Estimates for ideal, clean interfaces

Calculations on R-3m Bi3Se4(0001) on I4/mmm La2BiO2(101) with ML-r2SCAN+rVV10 yield an ideal work of separation (W_sep) of 1.4 J/m².
Calculations on the Cu3Al (100)/TaB (001) interface with ML-r2SCAN+rVV10 yield an ideal work of separation (W_sep) of 3.8 J/m².
With ML-r2SCAN+rVV10, we obtain for Pm-3m TbHg(100) on Cmcm SrSn(010) an ideal work of separation (W_sep) of 1.3 J/m².
With ML-r2SCAN+rVV10, we obtain for the Fe2B (001)/Cs2ZrCl6 (100) interface (remark: this method failed a lab check: work of separation) an ideal work of separation (W_sep) of 0.2 J/m².
With ML-r2SCAN+rVV10, we obtain for the NbAs2 (10-1)/Mo (110) interface an ideal work of separation (W_sep) of 3.1 J/m².
With ML-r2SCAN+rVV10, we obtain for the YSi (001)/Er (0001) interface an ideal work of separation (W_sep) of 2.2 J/m².
Calculations on the InSe (0001) [P63/mmc]/RbYS2 (0001) interface with ML-r2SCAN+rVV10 yield an ideal work of separation (W_sep) of 0.2 J/m².
Calculations on P4132 Mo3Al2C(110) on Fm-3m Ca(110) with ML-r2SCAN+rVV10 yield an ideal work of separation (W_sep) of 2.5 J/m².